Estimates for ideal, clean interfaces

ML-predicted r2SCAN+rVV10 gives NbIr (110) [P4/mmm]/Cu6Sn5 (001) [C2/c] an interfacial work of separation of 3.26 J/m². ML-predicted r2SCAN+rVV10 predicts that Pd (110) [Fm-3m]/Ca4P2O (101) [I4/mmm] (remark: this method failed a lab check: work of separation) has an interfacial work of separation of 2.65 J/m². ML-predicted r2SCAN+rVV10 predicts that Pm-3m AuZn(100) on Fm-3m Li2S(110) (remark: this method failed a lab check: work of separation) has an interfacial work of separation of 0.96 J/m². ML-predicted r2SCAN+rVV10 gives BaTe3 (001) [P-421m]/GaP (100) [F-43m] an interfacial work of separation of 1.56 J/m². ML-predicted r2SCAN+rVV10 predicts that P63mc CdBr2(0001) [4H polytype] on Pnma AlO2H(100) has an interfacial work of separation of 0.2 J/m². ML-predicted r2SCAN+rVV10 gives ZrNi3 (10-11) [P63/mmc]/TiS3 (10-1) [P21/m] (remark: this method failed a lab check: work of separation) an interfacial work of separation of 3.09 J/m². ML-predicted r2SCAN+rVV10 predicts that P63/mcm Hf5Si3(10-10) on Pm-3m TbMg(100) has an interfacial work of separation of 2.89 J/m². ML-predicted r2SCAN+rVV10 predicts that P-3m1 Ti2O(0001) on Cc Ga2Se3(010) (remark: this method failed a lab check: work of separation) has an interfacial work of separation of 2.73 J/m². ML-predicted r2SCAN+rVV10 gives LaCuO3 (01-12) [R-3c]/Ti2AlC (0001) [P63/mmc] an interfacial work of separation of 8.94 J/m². ML-predicted r2SCAN+rVV10 predicts that the Si3N4 (10−10) (α-silicon nitride structure)/Y (0001) interface (remark: this method failed its lab check) has an interfacial work of separation of 3.57 J/m². ML-predicted r2SCAN+rVV10 predicts that Sr3Ti2O7 (001) [I4/mmm]/Li3N (11-20) [P6/mmm] has an interfacial work of separation of 1.03 J/m². ML-predicted r2SCAN+rVV10 gives YB12 (111) [Fm-3m]/Ge2ON2 (010) [Cmc21] (remark: this method failed a lab check: work of separation) an interfacial work of separation of 3.02 J/m². ML-predicted r2SCAN+rVV10 predicts that Al (100) [Fm-3m]/NiGe (101) [Pnma] has an interfacial work of separation of 2.75 J/m². ML-predicted r2SCAN+rVV10 predicts that Cu2SnTe3 (010) [Imm2]/TiC (100) [Fm-3m] has an interfacial work of separation of 1.06 J/m². ML-predicted r2SCAN+rVV10 gives Mg3Sb2 (0001) [P-3m1]/Al2O3 (0001) [R-3c] an interfacial work of separation of 2.15 J/m². ML-predicted r2SCAN+rVV10 predicts that I4/mmm MoSi2(101) on Fm-3m Rb2O(111) (remark: this method failed a lab check: work of separation) has an interfacial work of separation of 0.81 J/m².